Estimates, from a fitted model

# ML-estimated index of refraction; ML-estimated band gap [eV]
H2Te | 2.15 3.23
SrLaZnO5B | 1.91 4.81
Tm2Ba3O5I2 | 2.01 4.60
CCo2O4 | 1.90 3.71
CaCdC2O6 | 1.71 5.37
Li15Ni2Sb7I6O17 | 1.95 2.78
WHg3N4 | 2.88 1.75
Pd3Zn2O8 | 2.80 1.57
H2PbISeO3F (space group C2/c) | 1.96 3.44
I3OF11 | 1.64 4.20
Ba3B2O12H12 (space group Ia-3d) | 1.60 5.95
Nb4PrCsO12 | 2.21 3.40
SrTi4Pd3O12 | 2.89 1.06
Pd2Gd2O7 | 2.84 1.56
PdAlNaF6 | 1.46 3.58
BaH4SeO6 | 1.58 5.27